Estimated by a model fitted to DFT

ML-estimated r²SCAN+rVV10 run on film of molybdenum(100) (Im-3m) on tungsten disilicide (101) (I4/mmm) finished: work of interfacial separation = 4.55 J/m²
ML-estimated r²SCAN+rVV10 run on film of Co2MnGa(110) (Fm-3m) on palladium diselenide (001) (Pbca) (remark: this method failed a lab check: work of separation) finished: work of interfacial separation = 1.72 J/m²
ML-estimated r²SCAN+rVV10 run on film of tin(101) (I41/amd) on Pt2Si3(0001) (P63/mmc) finished: work of interfacial separation = 1.98 J/m²
ML-estimated r²SCAN+rVV10 run on P-421m BaTe3(100) on Fm-3m K2Te(110) finished: work of interfacial separation = 0.45 J/m²